## Ba2GeP4S10 in P42/mbc
ML-r2SCAN+rVV10 results
elastic constant (C33): 48 GPa